# ML estimates for known or invented materials

When a substitutional F impurity at the O site in V$_2$BaSO$_8$ [P2$_1$/c] is calculated with ML-r2SCAN with HSE06 band edges (remark: further charges may be stable), the donor ionization energy (0/1+) is 2.29 eV. We ran ML-r2SCAN with HSE06 band edges on a substitutional Fe impurity at the Cu site in AlCuS$_2$ [I$\bar{4}$2d] (remark: further charges may be stable) and found that its donor ionization energy (0/1+) is 1.41 eV. We ran ML-DFT-HSE06 on V on Zn's site in MgZnSe2 [P-4m2] (remark: further charges may be stable) and found that its donor ionization energy (0/1+) is 1.38 eV. We ran ML-r2SCAN with HSE06 band edges on a substitutional Cl impurity at the O site in In$_6$TeO$_{12}$ [R$\bar{3}$] (remark: further charges may be stable) and found that its donor ionization energy (0/1+) is 0.01 eV.